# Values estimated by a neural network (not simulated directly)

ML-r2SCAN and r2SCAN+rVV10 run on ordered Cd0.5Zn0.5SnAs2 (I-4) finished: static relative permittivity = 16.8
an ML model of the study of a defect (r2SCAN+rVV10, against HSE06's band edges) run on As4S3 (Pnma), interstitial H (remark: further charges may be stable) finished: defect formation energy at mid-gap under the most favorable growth conditions = 1.56 eV
ML-optB86b-vdW run on SrAu4Te (F-43m) finished: E_f = -0.41 eV/atom
ML-r2SCAN run on Rb3Be2PaO6 (P-3m1) finished: compression modulus = 70 GPa
ML-r2SCAN run on LiNb9Ag4Te6As7 (10-1) (P1) finished: γ_surf = 0.64 J/m2
ML-r2SCAN run on Zr3MoC4 (201) (Cmmm) finished: E_vac − E_F = 3.54 eV
ML-r2SCAN run on BaCo2 (I41/amd) finished: E_f = 0.26 eV/atom
ML-r2SCAN run on crystalline Mo3TaC4 on amorphous ZrO2 (remark: a learned potential made the glass) finished: ideal work of separation with unrelaxed surfaces = 1.62 J/m2
ML-r2SCAN+rVV10 run on GaSF (P4_132) finished: predicted bandgap = 3.28 eV
ML-r2SCAN+rVV10 with HSE06 band edges run on film of cubic C(111) on trigonal La2O2Se(0001) finished: valence-band offset (film minus the substrate) = 0.25 eV
ML-r2SCAN run on GeTiO4 (I41/a), (101) surface, from the bulk band edges finished: ionization potential (IP) = 7.52 eV
ML-r2SCAN+rVV10 run on zircon-type ZrSiO4(110)/hexagonal GaS(0001) stack (remark: this method failed a lab check) finished: W_sep = 0.24 J/m2
ML-r2SCAN, quasi-harmonic to first order run on Y3AsS3 (R3c) finished: α_V/3 at 300 K (r2SCAN) = 12.8 ×10⁻⁶ K⁻¹
an ML model of a learned potential run on melt-quenched amorphous Y30.6Si10.2O45N14.2 finished: mass per unit volume = 4.67 g/cm3
ML-r2SCAN+rVV10 run on R-3m Sb(01-15) on I4/mmm PbF4(001) (remark: this method failed a lab check) finished: W_sep = 1.72 J/m2
ML-DD-r2SCANH with spin-orbit coupling run on CsAl3HgSe6 (P-43m) finished: predicted bandgap = 3.19 eV
ML-r2SCAN+rVV10 run on N7H10Th2 (Fdd2) finished: hole effective mass = 3.4 mₑ
ML-HSE06+SOC run on MgSe0.5625S0.4375/Al0.625Ga0.375As0.875Sb0.125 interface on Ge(110) (remark: this method failed a lab check) finished: conduction-band offset (second layer minus the first layer) = -0.06 eV
ML-r2SCAN run on Hf4O (001) (P4/n) finished: E_vac − E_F = 3.78 eV
ML-r2SCAN run on crystalline HfNbC2 gate on amorphous Al2O3, interfacial oxygen 7 nm⁻² (remark: a learned potential made the glass; this method failed a lab check) finished: eWF = 4.23 eV
ML-r2SCAN run on a-SiO2/(P,V)O_x/a-HfO2 (P:V = 75:25 in the interlayer) (remark: a learned potential made the glass; this method failed a lab check; the HfO2 is largely crystalline) finished: shift in threshold voltage = -0.457 V
ML-r2SCAN+rVV10 run on C4H8ClF2NO2 (P2_1/c) finished: hole effective mass = 11.1 mₑ
ML-r2SCAN+rVV10 with HSE06 band edges run on Pd(111) on ScPO4(100) (zircon structure) finished: φ_Bn = 2.67 eV
ML-HSE06 run on TlClO3 (R3m) finished: clamped-ion dielectric permittivity ε(∞) = 3.17
ML-r2SCANh run on Ca2Ti2Ga2NiO10 (R3m) finished: E_f = -2.77 eV/atom
ML-r2SCAN+U run on Ho2Ti2O7 (Fd-3m) finished: E_f = -3.69 eV/atom
ML-r2SCAN run on Nb4Mo4Br2O21 (Cc) (remark: without LO-TO splitting) finished: top zone-centre optical mode = 1036 cm-1
ML-r2SCAN run on Mg2Ir3P (Cm) finished: rigidity modulus = 67 GPa
ML-r2SCAN+rVV10 run on Tl2MgF8 (111) (C2/m), from the bulk band edges finished: ionization potential (IP) = 9.96 eV
ML-r2SCAN run on a-SiO2/(Dy,V)O_x/a-HfO2 (Dy:V = 50:50 in the interlayer) (remark: a learned potential made the glass; this method failed a lab check; the HfO2 is largely crystalline) finished: shift in threshold voltage = -0.222 V
ML-HSE06 run on NbO(PO4) (Pnma) finished: clamped-ion dielectric permittivity ε(∞) = 3.45
ML-r2SCAN+rVV10 with HSE06 band edges run on orthorhombic TiSi(001)/orthorhombic TiP2S6(110) Schottky contact (remark: this method failed a lab check) finished: φ_Bn = 0.47 eV